Predictions of a model fitted to DFT:

an ML model of a dielectric-dependent hybrid with spin–orbit coupling run on interface of SrZrxTi1−xO3 (x = 0.5) with KNbxSb1−xO3 (x = 0.25) on a (001) La0.5Y0.5ScO3 substrate (remark: this method failed a lab check) finished: E_v(SrZr0.5Ti0.5O3) - E_v(KNb0.25Sb0.75O3) = 0.22 eV
ML-r2SCAN run on a-Zr21.2Sr13.5La6.1O47.3N11.8 (remark: a learned potential made the glass) finished: zero-frequency dielectric constant = 20.0
ML-r2SCAN run on FeAuSe2 (Pna21), (201) surface finished: ionization potential (IP) = 5.56 eV
ML-r²SCAN+rVV10 run on Ac9AlTl2S18 (No. 186), (10-10) surface plane finished: ionization potential (IP) = 5.12 eV
ML-r2SCAN run on La2RhGa (P21/m) finished: Drude plasma frequency = 2.91 eV
ML-r2SCAN run on Cd4Ga4AsP3SeS3 (No. 160) finished: formation energy = -0.62 eV atom⁻¹
ML-r²SCAN with HSE06 band edges run on BaZnAsF (No. 129), substitutional Li on the Zn site, in the growth limit that most favours this defect (remark: further charges may be stable) finished: ΔH_f (E_F = E_VBM + E_g/2) = -0.30 eV
ML-HSE06 with spin–orbit coupling run on interface of AlxGa1−xAs (x = 0.875) with In0.3125Ga0.6875As0.9375P0.0625 on a (001) InP substrate (remark: this method failed a lab check) finished: E_v(Al0.875Ga0.125As) - E_v(In0.3125Ga0.6875As0.9375P0.0625) = -0.38 eV